Estimates, from a fitted model

ML-estimated band-gap energy [eV]
BiSbYO4I | 1.96
BaLi2SiS4 | 4.22
KDy2Ag3Te5 | 1.22
Al0.39Ga0.61P | 2.36
KPrGeS4 | 3.16
Li0.5Ge0.96Si0.04Pb1.75S4 | 2.06
Zr2SeN2 | 2.52
CsSrCrS3 | 1.63